Properties predicted by machine learning for real and hypothetical materials (not calculations)

compound & symmetry & theory & electronic polarizability α$_{e}$ [Å³ per formula unit] \\
\hline
monoclinic Ca$_{3}$As$_{2}$P$_{4}$O$_{18}$ & C2/c & ML-HSE06 & 30 \\